Rb2C2 (space group I41/acd) was studied in ML-r²SCAN, where its hole effective mass m_h* equals 4.0 mₑ.
SrMgOsO6 (space group P312) was studied in ML-r²SCAN+U, where its formation energy equals -2.00 eV atom⁻¹.
SrBiTeO6 (space group P-31c) was studied in ML-r²SCAN+U and HSE06, where its low-frequency dielectric constant equals 12.4.
Within ML-r²SCAN, Ba2Zn3Cu2Sn6Ge5 (space group P-4m2) is found to have a formation energy of -0.19 eV atom⁻¹.
a stack of two AlOSe monolayers was studied in ML-r²SCAN+rVV10 (remark: this method failed a lab check), where its energy per unit area required to separate the layers equals 0.347 J/m².
the β-In0.25Al0.75GaO3–β-Ga0.75Al1.25O3 heterointerface grown on β-Al0.5In0.5GaO3(001) was studied in an ML model of a dielectric-dependent hybrid + spin-orbit coupling (remark: this method failed a lab check), where its CBO (β-Al1.25Ga0.75O3 − β-Al0.75In0.25GaO3) equals 0.56 eV.
MgGa4Se7 (space group P1) was studied in ML-HSEsol, where its formation energy equals -0.81 eV atom⁻¹.
Within ML-r²SCAN, Ca2Ni2Ba (space group C2/c) is found to have an estimated energy band gap of 0.00 eV.